| Crystal | Symmetry | Functional | Result |
|---|---|---|---|
| TeMoSe (11-20) | P3m1, No. 156 | ML-r²SCAN | work function 4.72 eV |
| V2Co3Ge4 | P-3m1 | ML-r2SCAN+rVV10 | E_f -0.12 eV per atom |